A fitted model's guesses for real and hypothetical materials (not simulated directly)

ML-r²SCAN with HSE06's shift predicts that amorphous Mo24Ag45Si16S15 (remark: a learned potential made the glass; this method failed a lab check) has a predicted Tauc gap of 1.97 eV.

ML-r²SCAN+U and HSE06 predicts that FeBi₂O₅ (P1, triclinic) has a static dielectric constant of 30.6.

ML-r²SCAN gives the Au₃Ba/HfSiO₄ interface (remark: a learned potential made the glass; this method failed a lab check) an effective work function of 3.71 eV.

ML-r²SCAN gives Co₁₂Nd₂P₇ (P6̄, hexagonal) a formation energy of -0.70 eV per atom.

ML-r²SCAN+rVV10 on a learned potential's paths gives Zn vacancy diffusion in ordered ZnTe₀.₇₅Se₀.₂₅ (P4̄3m, cubic) (ion charge: 2, path: the easiest) a migration barrier of 1.13 eV.

ML-r²SCAN+rVV10 predicts that HgNa₄P₂ (R3̄m, rhombohedral) (temperature: 300) has a mean lattice thermal conductivity with one isotope of each element at 300 K by the Boltzmann equation in r2SCAN of 2.41 W/(m K).

ML-RPBE gives the (001) surface of AlMnYGe (I4/mmm, tetragonal) an adsorption energy of OOH by RPBE of 1.91 eV.

ML-r²SCAN gives La2Zn2InBN2 (R3m) a predicted band gap of 0.00 eV.

ML-r²SCAN gives Sn₂Ag₇Li₃ (I4/mmm, tetragonal) a bulk modulus of 69 GPa.

ML-r²SCAN+rVV10 with HSE06 band edges gives cubic ScSe(100)/cubic LaAlO₃(110) (remark: this method failed a lab check) an electron barrier of 0.33 eV.

ML-HSE gives Ga₄ZnO₇ (C2/c, monoclinic) an electronic permittivity of 3.22.

an ML model of a learned potential gives glassy ScSiTiOx (Sc:Si:Ti = 48:46:6) a density of 2.99 g/cm³.

an ML model of the study of a defect (r²SCAN+rVV10, against HSE06's band edges) gives a Hᵢ center in PdRb₂Te₂ (Immm, orthorhombic) (remark: further charges may be stable) a defect's formation energy in mid-gap, under the growth that favours it of 1.74 eV.

ML-r²SCAN with HSE06 band edges predicts that a Br_O center in ordered Ba₀.₈Sr₀.₂O (I4/m, tetragonal) (remark: further charges may be stable) has a transition level above valence band (+1/0) of 3.47 eV.

ML-r²SCAN with HSE06's shift gives amorphous Ge16As4Al47S33 (remark: a learned potential made the glass; this method failed a lab check) a predicted Tauc gap of 1.74 eV.

ML-r²SCAN gives Sc5Si3 on Si(110), with segregated H an interface energy of 0.54 J/m².

an ML model of the study of adsorption in HSE06 (starting from r²SCAN's structures) gives the (111̄) surface of NbPt (C2/m, monoclinic) an adsorption energy of H by HSE06 of -0.81 eV.

ML-r²SCAN+rVV10 gives Fm-3m K2Se(111) on I-42m Cu2HgSiTe4(001) (remark: this method failed a lab check) a work of separation of 0.50 J/m².

ML-r²SCAN predicts that the (001) surface of Ti₂AlC₂N (I4/mmm, tetragonal) has a surface energy of 1.50 J/m².

ML-HSE gives a S_F center in trigonal potassium hexafluorogermanate (remark: further charges may be stable) a transition level above valence band (0/-1) of 5.59 eV.

ML-HSE06 + SOC predicts that an In₀.₉₃₇₅Ga₀.₀₆₂₅As₀.₅P₀.₅/HgMgS (Hg content 12.5%) heterostructure (substrate: In₀.₃₇₅Al₀.₆₂₅As(001)) (remark: this method failed a lab check) has an electron barrier from the first layer into the second of 0.61 eV.

ML-HSE06 + SOC predicts that a GaAsSb (Sb content 87.5%)/InAs heterostructure (substrate: GaAs(001)) (remark: this method failed a lab check) has an electron barrier from the first layer into the second of -0.75 eV.

ML-r²SCAN+rVV10 gives bilayer nickel (remark: this method failed a lab check) a work of separation of 0.403 J/m².

ML-HSE predicts that a Bi_Ga center in Ga₃ZnON₃ (P1, triclinic) (remark: further charges may be stable) has a transition level above valence band (+1/0) of 1.39 eV.

ML-r²SCAN gives a dilute V solute in tungsten (Pm3̄n, cubic) a heat of solution from its element of -0.16 eV.

ML-r²SCAN gives the Os₃Pt/ZrO₂ interface (remark: a learned potential made the glass) a unrelaxed work of separation of 2.03 J/m².

ML-r²SCAN predicts that largely disordered RuTl on amorphous HfO2 (remark: a learned potential made the glass; this method failed a lab check) has an effective work function of 4.17 eV.

ML-HSE06 + SOC predicts that an InGaAs (In content 18.75%)/GaAsP (P content 25%) heterostructure (substrate: Al₀.₉₃₇₅Ga₀.₀₆₂₅As(001)) (remark: this method failed a lab check) has an electron barrier from the first layer into the second of 0.32 eV.

ML-r²SCAN+rVV10 with HSE06 band edges gives I4/mmm BaO2(110) on I-42d CuGaSe2(101) a valence offset (film less substrate) of -0.64 eV.

ML-r²SCAN+rVV10 predicts that Ru₁₁LaO₄₈ (C2, monoclinic) has a predicted band gap of 0.05 eV.

ML-r²SCAN predicts that melt-quenched amorphous Mn–B (67 at.% Mn and 33 at.% B) (remark: a learned potential made the glass) has a formation energy of 0.01 eV/atom.

ML-r²SCAN+rVV10 gives glassy MgYHfOx (Mg:Y:Hf = 65:22:13) (remark: a learned potential made the glass) a Young's modulus of 125 GPa.